{"compound": "NaSrP(001) surface", "space_group": "P4/nmm", "method": "ML-DFT-r2SCAN", "IP [eV]": 2.5}
{"compound": "Zr3Co/a-ZrO2", "method": "ML-DFT-r2SCAN", "remark": "a learned potential made the glass", "unrelaxed Wad [J m-2]": 3.9}
{"compound": "Ag2AlBTe4", "space_group": "I-4", "method": "ML-r2SCAN+rVV10", "ΔHf [eV per atom]": -0.1}
{"compound": "Pbcn W2C(010) on Pnma SrNbO3(010)", "method": "ML-r2SCAN+rVV10", "remark": "this method failed a lab check", "W_sep [J m-2]": 3.6}